Estimates, from a fitted model

Columns: ML-estimated band-gap energy [eV]; ML-estimated θ_D [K]; ML-estimated thermal conductivity [W/(m K)]
La$_3$P$_{0.2}$As$_{0.8}$S$_5$Br$_2$ (space group Cc, #9) is 2.83 237 0.83
Li$_3$Ca$_3$Tb$_3$CdO$_{10}$ is 4.97 450 1.82
KTa$_3$(SeO$_6$)$_2$ is 3.98 313 2.12
I$_{0.6}$Rb$_{2.4}$As is 1.11 129 0.56
Yb$_2$CdO$_{0.12}$S$_{3.88}$ is 2.47 233 2.23
ScI$_3$ is 2.76 134 1.24
LiFeSe$_2$ is 0.64 218 4.44
Mn$_{0.7}$Zn$_{0.3}$Se (space group Fm$\bar{3}$m, #225) is 2.39 235 2.10